Learned estimates of DFT results for materials that may not exist (not simulated directly)

an ML model of a dielectric-dependent hybrid + SOC predicts that the AgNbO3/KNbO3 interface on CaHfO3(001) (remark: this method failed a lab check) has an electron barrier from the first layer into the second of 0.0 eV. an ML model of a dielectric-dependent hybrid + SOC predicts that PbHf0.25Ti0.75O3/Ca0.5Pb0.5ZrO3 on LaLuO3(001) (remark: this method failed a lab check) has an electron barrier from the first layer into the second of 2.0 eV. an ML model of a dielectric-dependent hybrid + SOC gives the KTaxSb1−xO3 (x = 0.5)/AgTaO3 interface on LaGaO3(001) (remark: this method failed a lab check) an electron barrier from the first layer into the second of -1.0 eV. an ML model of a dielectric-dependent hybrid + SOC gives the NaSbO3/SrHfO3 interface on K0.5Na0.5NbO3(001) (remark: this method failed a lab check) an electron barrier from the first layer into the second of 3.6 eV. an ML model of a dielectric-dependent hybrid + SOC gives the KTaxSb1−xO3 (x = 0.5)/PbZrO3 interface on PbTiO3(001) (remark: this method failed a lab check) an electron barrier from the first layer into the second of -0.6 eV. an ML model of a dielectric-dependent hybrid + SOC gives the KTaxNb1−xO3 (x = 0.5)/BaTiO3 interface on KTaO3(001) (remark: this method failed a lab check) an electron barrier from the first layer into the second of 0.2 eV. an ML model of a dielectric-dependent hybrid + SOC gives β-Al1.25In0.5Ga0.25O3/β-Al0.5In0.25Ga1.25O3 on β-Al1.25Ga0.75O3(−201) (remark: this method failed a lab check) an electron barrier from the first layer into the second of -0.3 eV. an ML model of a dielectric-dependent hybrid + SOC gives CaSnO3/PbGeO3 on La0.5Bi0.5ScO3(001) (remark: this method failed a lab check) an electron barrier from the first layer into the second of -2.3 eV. an ML model of a dielectric-dependent hybrid + SOC predicts that the BaxCa1−xHfO3 (x = 0.5)/BaHfxTi1−xO3 (x = 0.5) interface on LaScO3(001) (remark: this method failed a lab check) has an electron barrier from the first layer into the second of -1.4 eV. an ML model of a dielectric-dependent hybrid + SOC gives the PbZrO3/BaxSr1−xZrO3 (x = 0.5) interface on KTa0.25Nb0.75O3(001) (remark: this method failed a lab check) an electron barrier from the first layer into the second of 1.2 eV. an ML model of a dielectric-dependent hybrid + SOC gives the β-AlGaO3/β-(AlxGa1−x)2O3 (x = 0.75) interface on β-Ga2O3(010) (remark: this method failed a lab check) an electron barrier from the first layer into the second of 0.4 eV. an ML model of a dielectric-dependent hybrid + SOC gives the CaSnO3/BaxSr1−xHfO3 (x = 0.5) interface on SrTiO3(001) (remark: this method failed a lab check) an electron barrier from the first layer into the second of 1.2 eV. an ML model of a dielectric-dependent hybrid + SOC predicts that the NaTaO3/Sr0.5Pb0.5Zr0.5Ge0.5O3 interface on LaGaO3(001) (remark: this method failed a lab check) has an electron barrier from the first layer into the second of 1.0 eV. an ML model of a dielectric-dependent hybrid + SOC gives La0.5Y0.5Sc0.25In0.75O3/PbSnO3 on Sr0.5Pb0.5HfO3(001) (remark: this method failed a lab check) an electron barrier from the first layer into the second of -1.8 eV. an ML model of a dielectric-dependent hybrid + SOC gives the SrTiO3/BiLuO3 interface on CaZr0.75Ti0.25O3(001) (remark: this method failed a lab check) an electron barrier from the first layer into the second of 1.1 eV. an ML model of a dielectric-dependent hybrid + SOC predicts that the PbZrO3/NaSbO3 interface on BaGeO3(001) (remark: this method failed a lab check) has an electron barrier from the first layer into the second of -1.6 eV.